# Values estimated by a neural network for materials that may not exist (not calculations)

With ML-r2SCAN+rVV10, we obtain for Cmc21 Si2N2O(010) on I4/mcm Hf2Si(001) (remark: this method failed a lab check) an interfacial work of separation of 3.7 J/m^2.
Calculations on scandium yttrium nitride (ScYN₂) [#166] with ML-r2SCAN yield an enthalpy of formation of -2.0 eV/atom.
Calculations on Cs₂LiCuNi₂Te₃ [#166] with ML-r2SCAN yield an enthalpy of formation of -0.6 eV/atom.
Calculations on copper tin oxide (Cu₄SnO₄) [#137] with ML-r2SCAN and r2SCAN+rVV10 yield an electronic dielectric constant of 6.7.
With ML-r2SCAN+rVV10 with HSE06 band edges, we obtain for a WC-type ZrTe(101̄0) contact to tetragonal AgLaOS(102) (remark: this method failed a lab check) an n-SBH of 1.6 eV.
Calculations on barium strontium indium oxide (BaSrIn₄O₈) [#194] with ML-evGW0 yield a predicted VBM–CBM gap of 3.6 eV.
Calculations on the Ga₀.₁₈₇₅In₀.₈₁₂₅As–Cd₀.₇₅Mg₀.₂₅S₀.₅Se₀.₅ heterointerface, pseudomorphic on Al₀.₈₁₂₅Ga₀.₁₈₇₅P(001) with ML-HSE06+SOC (remark: this method failed a lab check) yield a ΔEv (In₀.₈₁₂₅Ga₀.₁₈₇₅As relative to Cd₀.₇₅Mg₀.₂₅S₀.₅Se₀.₅) of 1.4 eV.
With ML-r2SCAN, we obtain for the (110) surface of magnesium cadmium selenide (Mg₃CdSe₄) [#31] an ionization potential of 6.5 eV.
Calculations on C₁₀H₁₆Cl₂Si₂ [#14] with ML-r2SCAN+rVV10 yield an electron effective mass m* of 4 m0.
With ML-r2SCAN, we obtain for the neutral O vacancy in lithium calcium oxide (Li₂CaO₂) [#139] (O-rich) an E_form of 6.8 eV.
Calculations on the (001) surface of calcium palladium oxide (Ca₂PdO₃) [#71] with ML-r2SCAN yield an ionization potential of 3.4 eV.
Calculations on C₂₄H₃₂Lu₂O₂₂ [#2] with ML-r2SCAN+rVV10 yield an electron effective mass m* of 8 m0.
With ML-r2SCAN, we obtain for BaCe3O4Se3 [Amm2] an enthalpy of formation of -3.0 eV/atom.
Calculations on RaNi2F6 [P-31m] with ML-r2SCAN+U+rVV10 yield a K0 of 71 GPa.
With ML-r2SCAN with HSE06's shift, we obtain for amorphous Si69Mg31 oxynitride with 32% N (remark: a learned potential made the glass; this method failed a lab check) a predicted Tauc bandgap Eg of 5.3 eV.
Calculations on Co/Y site exchange in lanthanum yttrium cobalt silicide (La₂YCo₃Si₄) [#115] (charge: 0) with ML-r2SCAN yield an E_f (close antisite pair) of 2.2 eV.